Estimates, from a fitted model

For each compound: ML-estimated highest phonon frequency [wavenumbers]; ML-estimated volume modulus [GPa]
Cs2CuMo2O8: 970, 29.7
NbCr2O6 [P4_2/mnm, #136]: 800, 199
SrMgAl2Te5: 377, 31.0
MnMg2As2: 297, 49.3
Cl2Ge: 310, 19.2
Hg2O1.01I0.97Br0.01S0.002Cl0.008: 493, 38.8
NiMnP4O12: 1278, 70
K2CsGa0.99Cr0.01F6: 547, 35.2